Estimates, from a fitted model

# ML-estimated average atomic volume [Å³]; ML-estimated formation enthalpy per atom [eV per atom]
PuTe3Br3Cl2 | 32, -1.1
NpSi2Os1.96Ru0.04 | 16.6, -0.61
Rb2UFeO12Cl2 (P21/c) | 16.3, -1.4
Rb2NdUPO8 | 17.0, -3.1
CsTlThS3 | 32, -1.6
K2ThSe6 | 30, -1.2
PaFeWO7 | 13.5, -2.6
UGe5Rh | 18.3, -0.42